* Cs2PoTeO6 (Fm-3m): ML-r2SCAN shifted to the HSE06 gap Abbe number (ν_d) 12
* SrBr2F8 (I422): ML-r2SCAN shifted to the HSE06 gap Abbe number (ν_d) 37
* MnIn2Se2S2 (C2): ML-r2SCAN+rVV10 shifted to the HSE06 gap Abbe number (ν_d) 10
* Fr2PbBr2Cl2 (I4/mmm): ML-r2SCAN+rVV10 shifted to the HSE06 gap Abbe number (ν_d) 15